Sr<sub>2</sub>ZnAl<sub>3</sub> (C2/m, No. 12) / ML-r2SCAN meta-GGA / ε<sub>2</sub>^inter(1 eV): 26.1
Si20C74H6 glass (at.%, mass density 1.971 g cm⁻³) / ML-r²SCAN+rVV10 (remark: a learned potential made the glass; the potential biases the coordination) / mean coordination: 3.3
CrNb<sub>6</sub>Sb<sub>3</sub>O<sub>24</sub> (R3, No. 146) / ML-r²SCAN+U shifted to the HSE06 gap / optical anisotropy Δn (589 nm): 0.0170
HfIr<sub>3</sub> (100) (Pm-3m)/ThNi<sub>2</sub> (10-10) (P6/mmm) / ML-r²SCAN+rVV10 / ΔΦ (film relative to the substrate): 0.46 eV
rhombohedral La4ZnB2Pt12Rh (R-3m) / ML-r2SCAN meta-GGA / intensity reflection coefficient at 633 nm: 56.6 %
Cu<sub>3</sub>SnTe<sub>2</sub>O<sub>2</sub> (C2, No. 5) / ML-r2SCAN meta-GGA / single-crystal elastic constant C66: 24.1 GPa
Ca<sub>3</sub>InSbO<sub>7</sub> (I4mm, No. 107) / ML-r²SCAN+U / zero-point vibrational energy: 60.0 meV per atom
Mg6SnO8 (Fm-3m) / ML-r2SCAN meta-GGA / K/G: 1.39